Task: estimate the ML-r2SCAN+rVV10 with HSE06 band edges result for O_N in hafnium nitride iodide (space group P4/nmm, #129) (remark: further charges may be stable).
Answer: ε(0/+) − E_v 2.40 eV

Q: What does ML-HSE06 give for a vanadium dopant on a Mg site in Ga2MgSiAs4 (space group I-42m, #121) (remark: further charges may be stable)?
A: The ε(0/+) − E_v is 0.75 eV.

Q: What does ML-HSE06 give for Cu_Mg in MgLi2Br4 (space group Cmmm, #65) (remark: further charges may be stable)?
A: The ε(0/+) − E_v is 0.41 eV.

Task: estimate the ML-HSE06 result for a vanadium dopant on a Zn site in ZnSr2O3 (space group Pnma, #62) (remark: further charges may be stable).
Answer: ε(0/+) − E_v 3.82 eV

Q: What does ML-r2SCAN with HSE06 band edges give for Ni vacancy in Ni2HfO4 (space group I41/amd) (remark: further charges may be stable)?
A: The ε(0/+) − E_v is 0.57 eV.

Task: estimate the ML-HSE06 result for Cu_i in indium(III) oxide (space group R-3c, #167) (remark: further charges may be stable).
Answer: ε(0/+) − E_v 2.78 eV

Q: What does ML-r2SCAN with HSE06 band edges give for W on Hf's site in HfO2 (space group Pca21) (remark: further charges may be stable)?
A: The ε(0/+) − E_v is 3.57 eV.

Task: estimate the ML-HSE06 result for Al_i in Al2Ba3F12 (space group Pnnm, #58) (remark: further charges may be stable).
Answer: ε(0/+) − E_v 7.72 eV

Task: estimate the ML-r2SCAN with HSE06 band edges result for Sc_i in Sc2O2Se (space group P63/mmc, #194) (remark: further charges may be stable).
Answer: ε(0/+) − E_v 2.01 eV

Task: estimate the ML-HSE06 result for V_Te in SmKTe2 (space group R-3m, #166) (remark: further charges may be stable; 4f levels left out).
Answer: ε(0/+) − E_v 1.80 eV

Q: What does ML-r2SCAN with HSE06 band edges give for Sb_Ge in silver metagermanate (space group P212121, #19) (remark: further charges may be stable)?
A: The ε(0/+) − E_v is 1.13 eV.

Q: What does ML-r2SCAN+rVV10 with HSE06 band edges give for F_S in tin(IV) sulfide (space group R-3m, #166) (remark: further charges may be stable)?
A: The ε(0/+) − E_v is 1.99 eV.

Q: What does ML-HSE06 give for Ga_Mg in Pt2PdMgO6 (space group Cmmm, #65) (remark: further charges may be stable)?
A: The ε(0/+) − E_v is 1.80 eV.

Q: What does ML-HSE06 give for V_O in NbNiSbO6 (space group Cmm2, #35) (remark: further charges may be stable)?
A: The ε(0/+) − E_v is 2.54 eV.

Task: estimate the ML-HSE06 result for H_i in SrTeSe2 (space group Pm, #6) (remark: further charges may be stable).
Answer: ε(0/+) − E_v 0.95 eV

Task: estimate the ML-HSE06 result for Dy_Zn in defect spinel Ti3Zn2O8 (remark: further charges may be stable; 4f levels left out).
Answer: ε(0/+) − E_v 4.19 eV

Task: estimate the ML-HSE06 result for Na_N in Na12B3N7 (space group P1, #1) (remark: further charges may be stable).
Answer: ε(0/+) − E_v 1.60 eV

Task: estimate the ML-HSE06 result for Sn_As in ordered Mg3Sb0.5As1.5 (space group Ia-3, #206) (remark: further charges may be stable).
Answer: ε(0/+) − E_v 0.31 eV

Q: What does ML-PBE0 give for V_Si in Ba3Rb6Si5O14 (space group Cmmm, #65) (remark: further charges may be stable)?
A: The ε(0/+) − E_v is 1.08 eV.

Q: What does ML-r2SCAN with HSE06 band edges give for Te_Si in RuFeTiSi (space group F-43m, #216) (remark: further charges may be stable)?
A: The ε(0/+) − E_v is 1.28 eV.

Task: estimate the ML-r2SCAN+rVV10 with HSE06 band edges result for Cr_Ti in titanium(IV) sulfide (space group P-3m1, #164) (remark: further charges may be stable).
Answer: ε(0/+) − E_v 0.11 eV

Q: What does ML-HSE06 give for V_O in NpGd3O4Br4 (space group Amm2, #38) (remark: further charges may be stable)?
A: The ε(0/+) − E_v is 2.00 eV.

Q: What does ML-r2SCAN with HSE06 band edges give for V_O in SrB2TeO6 (space group R-3, #148) (remark: further charges may be stable)?
A: The ε(0/+) − E_v is 2.22 eV.

Task: estimate the ML-HSE06 result for W_Ta in TaTlS3 (space group Pnma, #62) (remark: further charges may be stable).
Answer: ε(0/+) − E_v 0.68 eV

Task: estimate the ML-DD-RSH-CAM result for Ru_Ta in VTa9O25 (space group I-4, #82) (remark: further charges may be stable).
Answer: ε(0/+) − E_v 1.47 eV

Task: estimate the ML-r2SCAN with HSE06 band edges result for N_O in CdLiFrO2 (space group C2/m, #12) (remark: further charges may be stable).
Answer: ε(0/+) − E_v 0.84 eV

Task: estimate the ML-HSE06 result for La_Sr in SnSrTeO6 (space group P312, #149) (remark: further charges may be stable).
Answer: ε(0/+) − E_v 4.34 eV

Task: estimate the ML-DD-RSH-CAM result for Zr on Sm's site in Rb3SmSb2 (space group Ia-3) (remark: further charges may be stable; 4f levels left out).
Answer: ε(0/+) − E_v 1.66 eV

Q: What does ML-DD-RSH-CAM give for V_As in ordered MgGeAs1.5P0.5 (space group C2, #5) (remark: further charges may be stable)?
A: The ε(0/+) − E_v is 0.55 eV.

Task: estimate the ML-r2SCAN result for Nb on Zr's site in ZrO2 (space group P21/c) (remark: further charges may be stable).
Answer: ε(0/+) − E_v 3.68 eV

Task: estimate the ML-HSE06 result for Al on Mg's site in BaMgO2 (space group Cmcm) (remark: further charges may be stable).
Answer: ε(0/+) − E_v 4.69 eV